Approximate values: calculated results with some random noise added.

Modelling the complex formed by the lithium interstitial and germanium at the silicon position in low quartz (SiO<sub>2</sub>) with approximate HSE06, one finds that the binding energy (positive if they attract) (between neutral defects) is 1.8 eV.
Approximate r²SCAN with hybrid band edges puts the hole barrier for amorphous Ta0.8Zr0.2O2.4 on GaN (remark: a learned potential made the glass) at 1.6 eV.
For the solute-vacancy binding energy (positive if they attract) of diffusion of molybdenum-site palladium via molybdenum vacancies in Mo, approximate r2SCAN yields 0.46 eV.
Approximate r2SCAN puts the segregation energy (from the interior of Si) for Mg in place of Ge or Si at the interface of Ge on Si(001) (1.69×10¹⁴ per cm²) at -0.94 eV.
The approximate r2SCAN functional places the segregation energy (from the interior of InP) for Mg incorporated on Al or In sites at the In<sub>0.5</sub>Al<sub>0.5</sub>As/InP(001) heterojunction interface (0.72·10¹⁴ at./cm²) at about -0.1 eV.
Modelling a WTeS/tungsten diselenide heterobilayer (remark: this method failed a lab check: barrier for holes) with approximate r²SCAN+rVV10 with HSE06 band edges, one finds that the hole barrier from the lower sheet into the upper is 0.37 eV.
